Surrogate-model predictions

When Si (111) (Fd-3m) with an Ir2P (100) (Fm-3m) overlayer is calculated with ML-predicted r2SCAN+rVV10 (remark: this method failed a lab check: work of separation), the work of separation is 4.63 J/m².